formula & space group & theory & width of the hyperbolic frequency range [eV] \\
\hline
La$_2$PdPtZn & P2$_1$/m, No. 11 & ML-r²SCAN & 0.000 \\
Sn$_3$Ag$_4$Li$_4$ & P$\bar{6}$2m, No. 189 & ML-r²SCAN & 0.000 \\
Sr$_2$Sb & P$\bar{3}$m1, No. 164 & ML-r2SCAN+rVV10 & 0.048 \\
ScNi$_4$Pb$_3$ & P4/mmm, No. 123 & ML-r²SCAN & 0.000 \\
Sr$_4$AlSn$_8$ & Pmm2, No. 25 & ML-r²SCAN & 0.003 \\
La$_4$Ir$_3$Cu & Pmm2, No. 25 & ML-r²SCAN & 0.000 \\
MgAg$_8$Au$_2$ & C2/m, No. 12 & ML-r²SCAN & 0.000 \\
GeRhTh$_3$ & R$\bar{3}$m, No. 166 & ML-r2SCAN+rVV10 & 0.000 \\
CaLaPd & I4mm & ML-r²SCAN & 0.000 \\
NiPd$_6$Zn$_5$ & Cmmm, No. 65 & ML-r²SCAN & 0.000 \\
RuIr$_5$Ga$_4$ & P4/mmm, No. 123 & ML-r²SCAN & 0.000 \\
YAl$_2$Ga$_6$Cu$_3$Ag & Imm2, No. 44 & ML-r²SCAN & 0.000 \\
BaOs$_4$Si$_3$ & P4/mmm, No. 123 & ML-r²SCAN & 0.001 \\
La$_3$Co$_6$Zn$_5$ & Immm, No. 71 & ML-r²SCAN & 0.000 \\
SrLaPd$_2$Zn$_2$ & P$\bar{3}$m1, No. 164 & ML-r²SCAN & 0.000 \\
ScPt$_4$In$_5$ & P4/mmm, No. 123 & ML-r²SCAN & 0.000 \\